Estimated by a model fitted to DFT

orthorhombic Rb2Se3(110)/rhombohedral cadmium chloride (0001) stack; ML-estimated r2SCAN+rVV10; W_sep: 0.2 J/m2
hexagonal tungsten diselenide (0001)/orthorhombic cesium lead bromide (010) stack; ML-estimated r2SCAN+rVV10; W_sep: 0.3 J/m2
nickel(001) on top of Hf-terminated hafnium diboride (0001) (aluminium diboride type); ML-estimated r2SCAN+rVV10 (remark: this method has passed no lab check, and failed one on pairs that react); W_sep: 5.4 J/m2
cubic vanadium(100)/trigonal Co2AlSi2(01-11) stack; ML-estimated r2SCAN+rVV10; W_sep: 3.8 J/m2
P63/mmc Mg(0001) on I-42d ZnSnP2(101); ML-estimated r2SCAN+rVV10 (remark: this method failed a lab check: work of separation); W_sep: 1.3 J/m2
cubic ZrIr3(110)/tetragonal zinc fluoride (110) stack; ML-estimated r2SCAN+rVV10 (remark: this method failed a lab check: work of separation); W_sep: 1.7 J/m2
cubic Sr3BiN(100)/orthorhombic zirconia(100) stack; ML-estimated r2SCAN+rVV10; W_sep: 1.7 J/m2
Fm-3m HgF2(111) on P63mc InN(0001)A; ML-estimated r2SCAN+rVV10; W_sep: 2.7 J/m2
P21/m MoTe2(001) on Cmcm ZrTe5(010); ML-estimated r2SCAN+rVV10; W_sep: 0.2 J/m2
rhombohedral rubidium iodate (11-20)/tetragonal neodymium oxytelluride (103) stack; ML-estimated r2SCAN+rVV10; W_sep: 0.9 J/m2
tetragonal tin dioxide (110)/cubic boron phosphide (100) stack; ML-estimated r2SCAN+rVV10; W_sep: 2.9 J/m2
tetragonal titanium aluminide (001)/rhombohedral nickel subsulfide (10-11) stack; ML-estimated r2SCAN+rVV10; W_sep: 4.1 J/m2